Approximate values: calculated results with some random noise added.

The valence band offset E_v(GaS) − E_v(GaGeTe) obtained with approximate r2SCAN+rVV10 with HSE06 band edges for monolayer GaGeTe stacked on monolayer GaS (remark: this method failed a lab check: barrier for holes) is about -1.31 eV.
In the approximate HSE06 hybrid DFT description of Sc substituting for Ga or In at the In0.25Ga0.75As/GaAs(001) interface (1.56·10¹⁴ at./cm²), the partitioning energy (bulk In0.25Ga0.75As minus bulk GaAs) is about -0.27 eV.
When the Im-3m Ta(100)/Fm-3m ScN(100) interface (remark: this method failed a lab check: work of separation) is treated with approximate r2SCAN+rVV10, the work of interfacial separation is about 4.26 J/m^2.
Within approximate r2SCAN (Ansatz, on a learned potential's structure, mesh ang: 32), the E_seg per defect for a (20-21) grain boundary in ruthenium with phosphorus filling interstice 1 and oxygen replacing the host atom at the open site comes to about -1.5 eV.
In this work, the metastable (3+/2+) CTL above the VBM for a complex of a vacant Ge site and substitutional Sb on the Ge site (VGe–SbGe) in rutile GeO2 (#136) (remark: the host may rearrange around Sb_Ge–v_Ge(+3); a lower state of Sb_Ge–v_Ge(+3) may be missing) at the approximate HSE06 hybrid DFT level is about 1.5 eV.
With exchange and correlation described by approximate r2SCAN meta-GGA, the upper bound on the 3D migration barrier for Be interstitial migration in monoclinic zirconium oxide (ZrO2) (#14, monoclinic, 2+ charge state) is about 3.4 eV.
Note that the approximate r2SCAN+rVV10 with HSE06 band edges valence band offset E_v(GaS) − E_v(InSb) for a P6_3/mmc GaS(0001)/F-43m InSb(111)A stack is -1.99 eV.
Density functional theory with approximate r2SCAN meta-GGA puts the bulk-to-interface segregation energy ΔE_seg (Si0.75Ge0.25 bulk reference) for an interstitial Na atom at the Si0.75Ge0.25-on-Si(110) interface (0.6·10¹⁴ at./cm²) (remark: the alloy is an ordered stand-in) at 0.0 eV.
In approximate r2SCAN+rVV10, the work of interfacial separation associated with the Fd-3m Bi2Ir2O7(111)/R-3m RbSmO2(0001) interface (remark: this method failed a lab check: work of separation) is about 0.75 J/m^2.
The value we adopt for the approximate r2SCAN meta-GGA E_b(sol–vac) (attraction positive) of Ir-vacancy-assisted migration of Ir-site Ta in cubic Ir (#225, fcc) is -0.06 eV.
With the approximate r2SCAN meta-GGA functional, the bulk-to-interface segregation energy ΔE_seg (In0.5Ga0.5P bulk reference) for Bi substituting for As or P at the In0.5Ga0.5P/GaAs(001) interface (1.56·10¹⁴ at./cm²) works out to about -0.2 eV.
